Estimates, from a fitted model

We study BRh1.96Ir0.04, whose ML-estimated work function is 5.6 electron volts.
In addition, the ML-estimated work function of InAsS4 is 5.16 eV.